Rough figures, taken from calculations and perturbed at random

| crystal | symmetry | system | method | remark | result |
|---|---|---|---|---|---|
| wurtzite GaN | P63mc | O on N's site next to Si on Ga's site | approximate HSE06 | - | association energy (energy cost of separating the pair) for O_N^• + Si_Ga^• + 2 e⁻ -> (O_N-Si_Ga)^× -0.9 eV |
| monoclinic gallium oxide | - | complex formed by a beryllium dopant on a gallium site and a chlorine dopant on an oxygen site (BeGa–ClO) | approximate HSE06 | - | association energy (energy cost of separating the pair) for Be_Ga^• + Cl_O^• -> (Be_Ga-Cl_O)^•• 0.59 eV |
| zincblende gallium arsenide | F-43m | complex formed by a gallium antisite on the arsenic site and a tellurium dopant on an arsenic site (GaAs–TeAs) | approximate HSE06 | - | association energy (energy cost of separating the pair) for Ga_As^× + Te_As^• -> (Ga_As-Te_As)^• 0.58 eV |
| ZrSiO4 | I41/amd | N on O's site next to P on Si's site | approximate HSE06 | - | association energy (energy cost of separating the pair) for N_O′ + P_Si′ -> (N_O-P_Si)′′ 0.15 eV |
| wurtzite AlN | P63mc | C on N's site next to C on N's site | approximate HSE06 | - | association energy (energy cost of separating the pair) for neutral defects 0.98 eV |
| alpha-alumina | - | complex formed by a titanium dopant on an aluminum site and a hydrogen interstitial defect (Ti_Al–H_i) | approximate HSE06 | - | association energy (energy cost of separating the pair) for Ti_Al^• + H_i^• -> (Ti_Al-H_i)^•• -0.06 eV |
| HfO2 (hafnium oxide) | Pca21 | complex formed by an yttrium dopant on a hafnium site and an yttrium dopant on a hafnium site (YHf–YHf) | approximate HSE06 | - | association energy (energy cost of separating the pair) for neutral defects 0.21 eV |
| BN | F-43m | C on B's site next to Si on B's site | approximate HSE06 | - | association energy (energy cost of separating the pair) for Fermi energy at mid-gap -0.33 eV |
| silicon-I | - | complex formed by a substitutional platinum dopant and a substitutional tin dopant (PtSi–SnSi) | approximate HSE06 | - | association energy (energy cost of separating the pair) for Pt_Si′ + Sn_Si^× -> (Pt_Si-Sn_Si)′ 0.45 eV |
| cubic Sc2O3 | Ia-3 | F on O's site next to Zr on Sc's site | approximate HSE06 | - | association energy (energy cost of separating the pair) for F_O^• + Zr_Sc^× -> (F_O-Zr_Sc)^• 0.1 eV |
| MgO | Fm-3m | B on Mg's site next to a vacancy of Mg | approximate HSE06 | - | association energy (energy cost of separating the pair) for B_Mg^• + V_Mg^• -> (B_Mg-V_Mg)^•• 1.04 eV |
| CaF2 (calcium fluoride) | Fm-3m | complex formed by a calcium monovacancy and a native fluorine interstitial (V_Ca–F_i) | approximate HSE06 | the host may rearrange around v_Ca(0) | association energy (energy cost of separating the pair) for neutral defects 0.83 eV |
| monoclinic zirconia | P21/c | complex formed by a strontium dopant on a zirconium site and a titanium dopant on a zirconium site (SrZr–TiZr) | approximate HSE06 | - | association energy (energy cost of separating the pair) for Sr_Zr′′ + Ti_Zr′ -> (Sr_Zr-Ti_Zr)′′′ 0.36 eV |
| alpha-quartz GeO2 | P3121 | P on Ge's site next to a vacancy of O | approximate HSE06 | the host may rearrange around P_Ge(-1) | association energy (energy cost of separating the pair) for P_Ge′ + V_O^× -> (P_Ge-V_O)′ 0.15 eV |
| 4H-silicon carbide | P63mc | complex formed by a carbon antisite on the silicon site and a nitrogen dopant on a carbon site (CSi–NC) | approximate HSE06 | - | association energy (energy cost of separating the pair) for neutral defects 1.41 eV |
| alpha-quartz silica | P3221 | complex formed by a phosphorus dopant on a silicon site and a silicon monovacancy (PSi–VSi) | approximate HSE06 | P_Si–v_Si(-1) has rearranged away from the named sites; the host may rearrange around P_Si–v_Si(-1); the host may rearrange around v_Si(-2) | association energy (energy cost of separating the pair) for P_Si^• + V_Si′′ -> (P_Si-V_Si)′ 3.62 eV |
| rutile titanium dioxide | P42/mnm | complex formed by a gallium dopant on a titanium site and a gallium dopant on a titanium site (GaTi–GaTi) | approximate HSE06 | sensitive to the host's soft mode; Ga_Ti–Ga_Ti can rearrange into a lower defect | association energy (energy cost of separating the pair) for neutral defects 0.04 eV |
| InGaZnO4 (IGZO) | P2/m | complex formed by a tin dopant on an indium site and a zinc monovacancy (SnIn–VZn), ordered alloy | approximate HSE06 | Sn_In–v_Zn can rearrange into a lower defect | association energy (energy cost of separating the pair) for Fermi energy at the conduction band edge 0.79 eV |
| C | Fd-3m | Be on C's site next to Be on C's site | approximate HSE06 | - | association energy (energy cost of separating the pair) for neutral defects 3.43 eV |
| α-tin monoxide | - | complex formed by an indium dopant on a tin site and an indium dopant on a tin site (InSn–InSn) | approximate HSE06 | - | association energy (energy cost of separating the pair) for In_Sn′ + In_Sn′ + 2 h⁺ -> (In_Sn-In_Sn)^× 0.61 eV |
| HfZrO4 (HZO) | Pc | complex formed by a magnesium dopant on a hafnium site and a tungsten dopant on a hafnium site (MgHf–WHf), ordered alloy | approximate HSE06 | - | association energy (energy cost of separating the pair) for Fermi energy at mid-gap 0.74 eV |
| zincblende zinc selenide | - | complex formed by an aluminum dopant on a zinc site and a lithium dopant on a zinc site (AlZn–LiZn) | approximate HSE06 | - | association energy (energy cost of separating the pair) for neutral defects 2.8 eV |
| zincblende SiGe | - | complex formed by a boron dopant on a silicon site and a carbon dopant on a silicon site (BSi–CSi), ordered alloy | approximate HSE06 | B_Si–C_Si(-1) can rearrange into a lower defect; B_Si(-1) can rearrange into a lower defect; C_Si(0) can rearrange into a lower defect | association energy (energy cost of separating the pair) for Fermi energy at mid-gap 0.3 eV |
| zincblende indium phosphide | F-43m | complex formed by a phosphorus antisite on the indium site and a zinc dopant on an indium site (PIn–ZnIn) | approximate HSE06 | - | association energy (energy cost of separating the pair) for neutral defects 1.43 eV |